A fitted model's guesses for known or invented materials (not simulated directly):

Calculations on NbTiCSb (P-3m1) with ML-DFT (r2SCAN) yield a resistivity × MFP, worst axis of 19 ×10⁻¹⁶ Ω m².
Calculations on LaRe4Zn (P-6m2) with ML-DFT (r2SCAN) yield a wavelength of the reflectance dip of 454 nm.
Calculations on Ta6Mn9Co2Sn3 (Pm) with ML-DFT (r2SCAN) yield a max. atomic moment of 3.4 μ_B.
Calculations on Ba3SrY2Sc2In8 (P63mc) with ML-DFT (r2SCAN) yield an interband ε2 at 0.75 eV of 38.
Calculations on the Pd_i defect in ZnCa3O4 (Pm-3m) with ML-r2SCAN, against HSE06's band edges yield a deepest defect level measured from the nearest band edge of 1.5 eV.
With ML-r2SCAN+rVV10, we obtain for K2MoS3 (C2/c) an energy separation to the next conduction band of the same spin of 0.0 eV.
Calculations on the O_i defect in molybdenum(VI) oxide (MoO3) (P21/c) (in the growth that favours it most) with ML-r2SCAN with HSE06 band edges (remark: further charges may be stable) yield an E_form at the VBM (q = +2) of -0.3 eV.
With ML-r2SCAN+rVV10, we obtain for Pm-3m ScPt3(110) on Fd-3m C(111) an interface dipole (ID) of -1.9 eV.